Machine-learning estimates, not calculations

estimated r2SCAN+rVV10 gives the Ca(001)/CoSi2(111) interface (remark: this method has passed no lab check, and failed one on pairs that react) a work of separation (WoS) of 2.57 J/m^2. estimated r2SCAN+rVV10 gives Im-3m W(110) on Fm-3m KBr(100) (remark: this method failed a lab check: work of separation) a work of interfacial separation of 0.36 J/m^2. estimated r2SCAN+rVV10 predicts that P42/nmc HfO2(100) on P63mc ZnO(11-20) has a work of interfacial separation of 1.75 J/m^2. estimated r2SCAN+rVV10 gives an orthorhombic ZrPtGe(001)/hexagonal Ti(0001) junction a work of interfacial separation of 4.45 J/m^2. estimated r2SCAN+rVV10 gives Fd-3m YPt2(110) on Fd-3m PrPt2(100) a work of interfacial separation of 3.47 J/m^2. estimated r2SCAN+rVV10 predicts that a cubic YNi2(100)/tetragonal Cu2WS4(001) junction (remark: this method failed a lab check: work of separation) has a work of interfacial separation of 1.54 J/m^2. estimated r2SCAN+rVV10 gives a rhombohedral In6WO12(0001)/trigonal BaMg2Sb2(0001) junction a work of interfacial separation of 1 J/m^2. estimated r2SCAN+rVV10 gives an orthorhombic RuB2(001)/cubic Na3OCl(100) junction (remark: this method failed a lab check: work of separation) a work of interfacial separation of 1.81 J/m^2. estimated r2SCAN+rVV10 gives a cubic ScNiBi(110)/tetragonal AgGaTe2(110) junction a work of interfacial separation of 1.62 J/m^2. estimated r2SCAN+rVV10 gives P6/mmm AlB2(0001) on P6/mmm HfB2(0001) a work of interfacial separation of 6.88 J/m^2. estimated r2SCAN+rVV10 predicts that a tetragonal V3B2(110)/cubic AgBr(100) junction (remark: this method failed a lab check: work of separation) has a work of interfacial separation of 2.42 J/m^2. estimated r2SCAN+rVV10 predicts that Pnma Co2Si(101) on I4/mcm W2B(101) has a work of interfacial separation of 5.65 J/m^2.